1. Ag2BeSnS4 [I-4], beryllium-on-silver antisite, in the growth that favours it most: ML-r2SCAN with HSE06 band edges (remark: further charges may be stable) ΔEf(q = +1) with the Fermi energy at the VBM -0.23 eV